Predictions of a model fitted to DFT for real and hypothetical materials

amorphous Ge55Si13Te32; ML-r2SCAN+rVV10 (remark: a learned potential made the glass); formation energy 0.12 eV/atom
a-Si0.84La0.16O0.768N0.768; ML-r2SCAN+rVV10 (remark: a learned potential made the glass); formation energy -2.09 eV/atom
amorphous 71Bi2O3–29Al2O3 (mol%); ML-r2SCAN+rVV10 (remark: a learned potential made the glass); formation energy -1.84 eV/atom
amorphous 81.8La2O3–18.2SiO2 (mol%); ML-r2SCAN+rVV10 (remark: a learned potential made the glass); formation energy -3.64 eV/atom
a-Ge4B46Fe50; ML-r2SCAN+rVV10 (remark: a learned potential made the glass); formation energy 0.02 eV/atom
a-Ge55Te26Se19; ML-r2SCAN+rVV10 (remark: a learned potential made the glass); formation energy 0.02 eV/atom
a-Si0.9B0.1O1.143N0.538; ML-r2SCAN+rVV10 (remark: a learned potential made the glass); formation energy -2.21 eV/atom
amorphous 72.6ZrO2–17.2B2O3–10.2P2O5 (mol%); ML-r2SCAN+rVV10 (remark: a learned potential made the glass); formation energy -3.18 eV/atom
amorphous As33Ga5Se62; ML-r2SCAN+rVV10 (remark: a learned potential made the glass); formation energy -0.09 eV/atom
amorphous 77La2O3–23Al2O3 (mol%); ML-r2SCAN+rVV10 (remark: a learned potential made the glass); formation energy -3.61 eV/atom
amorphous 59.6SnO2–12.9In2O3–23.4SiO2–4.1Ga2O3 (mol%); ML-r2SCAN+rVV10 (remark: a learned potential made the glass); formation energy -2.00 eV/atom
amorphous Zr68H32 at 1.807 g/cm³; ML-r2SCAN+rVV10 (remark: a learned potential made the glass); formation energy -0.27 eV/atom